All results below come from a machine-learned surrogate that estimates what the named method would give; none is a calculation or measurement. Some random noise has been added.

Based on estimated HSE, the binding energy E_b (isolated defects minus complex) for neutral defects for a pair made of tin at the silicon position and nitrogen at an interstitial site in zinc-blende GeSi (chemically ordered alloy) is estimated at about 0.1 eV.
What does estimated HSE give for the binding energy (positive if they attract) (between neutral defects) of a vacancy of Ge next to Mg on Ge's site in diamond-cubic Ge (Fd-3m)? 2.4 eV.
Method: estimated HSE; property: complex binding energy for neutral defects (positive if bound); structure: a substitutional Bi impurity at the Ge site complexed with Co at an interstitial site (Bi_Ge–Co_i) in zinc-blende Si0.5Ge0.5 (an ordered alloy); value: 0.49 eV.
If you need the binding energy (positive if they attract) (between neutral defects) for Cl on Si's site next to Ta on Si's site in diamond cubic Si (Fd-3m), estimated HSE gives 2.0 eV.
The estimated HSE number for the complex binding energy (neutral defects, positive if bound) of Ba on Si's site next to interstitial W in diamond cubic Si (Fd-3m) is 2.7 eV.
The short answer is that the estimated HSE interstitial trapping energy for the defect in Si made by adding F at an interstitial site to a dopant-vacancy complex of composition S2V (remark: all defects neutral) is 2.9 eV.
